# Neural-network predictions

amorphous Cu81Si19 oxide; ML-r2SCAN+rVV10 (remark: a learned potential made the glass); density (d): 4.83 g/cm3
Ta0.7Y0.21Si0.09O1.146N0.733 glass; ML-r2SCAN+rVV10 (remark: a learned potential made the glass); density (d): 7.73 g/cm3
amorphous Si57P22Mg11Al10 oxide; ML-r2SCAN+rVV10 (remark: a learned potential made the glass); density (d): 2.37 g/cm3
65SiO2-16.6P2O5-10.8B2O3-7.6MgO glass (mol%); ML-r2SCAN+rVV10 (remark: a learned potential made the glass); density (d): 2.28 g/cm3
81.7TiO2-18.3Al2O3 glass (mol%); ML-r2SCAN+rVV10 (remark: a learned potential made the glass); density (d): 3.73 g/cm3
amorphous Ti76Ta13W11; ML-r2SCAN (remark: a learned potential made the glass); density (d): 7.75 g/cm3
Si0.8Ca0.2O0.271N1.019 glass; ML-r2SCAN+rVV10 (remark: a learned potential made the glass); density (d): 2.94 g/cm3
80.2Ta2O5-14.4HfO2-5.4SiO2 glass (mol%); ML-r2SCAN+rVV10 (remark: a learned potential made the glass); density (d): 7.46 g/cm3
Mo70Y30 glass; ML-r2SCAN (remark: a learned potential made the glass); density (d): 7.63 g/cm3
47.2ZnO-30.8HfO2-19.5SnO2-2.6In2O3 glass (mol%); ML-r2SCAN+rVV10 (remark: a learned potential made the glass); density (d): 7.27 g/cm3
Co23Ni29Fe33Ti15 glass; ML-r2SCAN (remark: a learned potential made the glass); density (d): 7.78 g/cm3
amorphous Si49Co40Sc11 oxynitride with 43% N; ML-r2SCAN+rVV10 (remark: a learned potential made the glass); density (d): 3.75 g/cm3
amorphous Mg48La21Ti19B12 oxide; ML-r2SCAN+rVV10 (remark: a learned potential made the glass); density (d): 4.15 g/cm3
W58Si42 glass; ML-r2SCAN (remark: a learned potential made the glass); density (d): 13.29 g/cm3
amorphous Si66Al25Cu9 oxide; ML-r2SCAN+rVV10 (remark: a learned potential made the glass); density (d): 2.53 g/cm3
29.9In2O3-41.6SiO2-28.6SnO2 glass (mol%); ML-r2SCAN+rVV10 (remark: a learned potential made the glass); density (d): 5.36 g/cm3
amorphous Hf81Co10Sc9 oxide; ML-r2SCAN+rVV10 (remark: a learned potential made the glass); density (d): 8.85 g/cm3
65WO3-35GeO2 glass (mol%); ML-r2SCAN+rVV10 (remark: a learned potential made the glass); density (d): 4.88 g/cm3
amorphous Co79B13Si5Al3; ML-r2SCAN (remark: a learned potential made the glass); density (d): 8.13 g/cm3
amorphous Si55B31Ca14 oxynitride with 47% N; ML-r2SCAN+rVV10 (remark: a learned potential made the glass); density (d): 2.54 g/cm3
Ge23Sb32Te33Se12 glass; ML-r2SCAN+rVV10 (remark: a learned potential made the glass); density (d): 5.62 g/cm3
La0.61Zr0.39O1.275N0.28 glass; ML-r2SCAN+rVV10 (remark: a learned potential made the glass); density (d): 5.92 g/cm3
amorphous Ga7Ge8Te85; ML-r2SCAN+rVV10 (remark: a learned potential made the glass); density (d): 5.55 g/cm3
amorphous Ge53Te47 oxide; ML-r2SCAN+rVV10 (remark: a learned potential made the glass); density (d): 4.85 g/cm3
amorphous Sn36In32Ga32 oxide; ML-r2SCAN+rVV10 (remark: a learned potential made the glass); density (d): 6.35 g/cm3
amorphous Si50Al40Fe10 oxide; ML-r2SCAN+rVV10 (remark: a learned potential made the glass); density (d): 2.73 g/cm3
amorphous In75Si21Na4 oxide; ML-r2SCAN+rVV10 (remark: a learned potential made the glass); density (d): 5.84 g/cm3
amorphous Ge16Sb11Se59Te14; ML-r2SCAN+rVV10 (remark: a learned potential made the glass); density (d): 4.70 g/cm3
amorphous Se14As19Ge9S58; ML-r2SCAN+rVV10 (remark: a learned potential made the glass); density (d): 3.01 g/cm3
Fe68B19Si13 glass; ML-r2SCAN (remark: a learned potential made the glass); density (d): 6.89 g/cm3
Ti71B24Al5 glass; ML-r2SCAN (remark: a learned potential made the glass); density (d): 4.41 g/cm3
amorphous Zr71Ca16Nb13 oxide; ML-r2SCAN+rVV10 (remark: a learned potential made the glass); density (d): 5.05 g/cm3